Al0.375In0.625P/In0.3125Al0.6875As0.3125Sb0.6875 heterojunction, pseudomorphic on GaSb(001) by ML-HSE06 + spin-orbit coupling (remark: this method failed a lab check) → conduction-band offset (In0.3125Al0.6875As0.3125Sb0.6875 minus Al0.375In0.625P) 0.5 eV